formula	symmetry	method	linear-in-k valence-band spin-splitting parameter [eV Å]
Fr3Sb2Cl9	P-3m1	ML-r²SCAN + spin-orbit coupling	0.0000